# Values estimated by a neural network for known or invented materials

a film of Ag(001) on LiNbO₃(11−20) was studied in ML-r2SCAN+rVV10 with HSE06 band edges, where its electron barrier equals 0.69 eV.
Within ML-r2SCAN+rVV10 with HSE06 band edges, a film of In(101) on α-silicon nitride-structured Si₃N₄(10−10) is found to have an electron barrier of 3.87 eV.
a film of Re(0001) on polar orthorhombic hafnia-structured HfO₂(110) was studied in ML-r2SCAN+rVV10 with HSE06 band edges, where its electron barrier equals 2.58 eV.
Within ML-r2SCAN+rVV10 with HSE06 band edges, a film of Pb(111) on BeAl₂O₄(100) is found to have an electron barrier of 4.86 eV.
Within ML-r2SCAN+rVV10 with HSE06 band edges, Li(110) on WO3(−101) (monoclinic tungsten trioxide structure) is found to have an electron barrier of -0.09 eV.
Within ML-r2SCAN+rVV10 with HSE06 band edges, a film of Sn(100) on tetragonal zirconia-structured ZrO₂(001) is found to have an electron barrier of 1.07 eV.
Within ML-r2SCAN+rVV10 with HSE06 band edges, CuZn(110) on Sr-ended SrZrO3(010) (orthorhombic perovskite structure) is found to have an electron barrier of 2.14 eV.
a film of Al(111) on tetragonal zirconia-structured ZrO₂(101) was studied in ML-r2SCAN+rVV10 with HSE06 band edges, where its electron barrier equals 1.24 eV.